Properties predicted by machine learning:

When Pb₄GeTe₅(10-14) surface (R-3m) is calculated with an ML model of the study of adsorption in HSE06 (starting from r2SCAN's structures), the adsorption energy of CO by HSE06 is -0.10 eV. We ran ML-RPBE on Rh₂₁C₆Sb₂(111) surface (Fm-3m) and found that its adsorption energy of OH by RPBE is 0.22 eV. We ran an ML model of the study of adsorption in HSE06+D4 (starting from r2SCAN's structures) on Nb₂MoRh(110) surface (Fm-3m) and found that its adsorption energy of H by HSE06+D4 is -1.12 eV. We ran ML-RPBE on BaZnGa₃(001) surface (I4mm) and found that its adsorption energy of C by RPBE is 3.33 eV. We ran ML-RPBE on YCu₆O₈Br(311) surface (Fm-3m) and found that its adsorption energy of C by RPBE is 3.17 eV. When MnFe₅Al₆(132) surface (Cmmm) is calculated with ML-RPBE, the adsorption energy of H by RPBE is -0.43 eV. We ran ML-RPBE on the (001) surface of Hf28Ti9Nb3S32 (P-1) and found that its adsorption energy of H by RPBE is -0.46 eV. When MnPt₇Si₂(001) surface (I4/mmm) is calculated with ML-RPBE, the adsorption energy of OH by RPBE is 0.04 eV. When the (110) surface of Y4Zr3O12 (P-1) is calculated with ML-RPBE, the adsorption energy of H by RPBE is 1.11 eV. We ran ML-RPBE on the (010) surface of NbIr (Cmmm) and found that its adsorption energy of C by RPBE is 1.57 eV. When Ba₄P₂Se(110) surface (Pnma) is calculated with ML-RPBE, the adsorption energy of H by RPBE is 0.04 eV. We ran an ML model of the study of adsorption in HSE06 (starting from r2SCAN+rVV10's structures) on the (-111) surface of YRu7Mn8 (P-1) and found that its adsorption energy of H by HSE06 is -0.95 eV. We ran ML-BEEF-vdW, on RPBE's structures on the (321) surface of Ti10Al2Fe3Ge8 (I-43m) and found that its adsorption energy of O by BEEF-vdW is -2.62 eV. We ran ML-RPBE on BaMn₃As₃(12-30) surface (P6₃/m) and found that its adsorption energy of O by RPBE is -0.31 eV. We ran ML-RPBE on Ce₇Al(111) surface (Fm-3m) and found that its adsorption energy of N by RPBE is -2.39 eV. When the (100) surface of VInFeCoRh (I-43m) is calculated with ML-DFT (r2SCAN), the adsorption energy of CO by r2SCAN is -2.08 eV.